formula, space group, system, functional, remark, result
rhombohedral Al3LaSi3, "R-3, #148", -, ML-r2SCAN+rVV10, -, modulus of rigidity (G) 42.6 GPa
BiGaO3/PbHfO3 heterojunction on a (001) LSAT substrate, -, -, an ML model of a dielectric-dependent hybrid+SOC, this method failed a lab check, conduction band offset (PbHfO3 relative to BiGaO3) -0.18 eV
Mg3Ru2OsB3, P2/m, (301) surface, ML-r²SCAN, -, vacuum work function 4.13 eV
amorphous Y0.36Al0.27La0.27Sr0.1O0.58N0.58, -, -, ML-r²SCAN, a learned potential made the glass, static k value 20.4
monoclinic RhNiTa2Se4O10, "P2/m, #10", -, ML-r2SCAN+rVV10, -, E_form -1.72 eV atom⁻¹
orthorhombic W2NiO6(210) surface, "Pmn21, #31", from the bulk band edges, ML-HSE, -, IP 5.90 eV
6H-SiC(0001) with a Mg2Cu overlayer, -, -, ML-r²SCAN, -, interface energy per unit area 1.47 J/m²
monoclinic NiCaH3BP2O10(010) surface, "C2/c, #15", from the bulk band edges, ML-r2SCAN+U, -, IP 7.54 eV
hexagonal Ga4Si3S, "P63mc, #186", -, "ML-r2SCAN+rVV10, without spin-orbit coupling, over all directions", -, m_e* 0.36 m₀
amorphous TiO2-Y2O3-ZrO2 (molar ratio 50.9:21.2:27.9), -, -, ML-r2SCAN+rVV10, a learned potential made the glass, ΔE_f -3.62 eV atom⁻¹
tetragonal ordered CuIn0.5Al0.5S2(001) surface, "I-42m, #121", from the bulk band edges, ML-HSE, -, IP 5.47 eV
single-layer ZrSe2 on a ZrTe2 electrode, -, -, ML-r2SCAN+rVV10 with HSE06 band edges, this method failed a lab check, barrier height Φ_Bn 0.26 eV